Estimates, from a fitted model

For each compound: ML-estimated high-frequency relative permittivity; ML-estimated Debye temperature [kelvins]; ML-estimated band-gap energy [eV]; ML-estimated hardness [gigapascals]; ML-estimated melting temperature [K]
TlNiSbF8 is 2.3 230 4.07 1.8 762
Rb1.11Fe1.66Ti6.89O16 is 4.8 530 1.66 8 1679
Al0.9In0.1N is 4.3 820 4.96 16 2378
tetragonal CdCu2GeSe3.71S0.29 (space group #121) is 9 240 1.30 2.6 1066
CdFeS3 is 8 270 1.20 2.8 1109
Al0.64In0.13Ga0.23N0.9P0.1 (space group P63mc) is 5.0 670 3.65 13 2079
MgTa2Fe3O9 is 4.5 450 2.07 9 1746
NbAlTl3AgO6 is 5.1 230 2.70 3.5 1193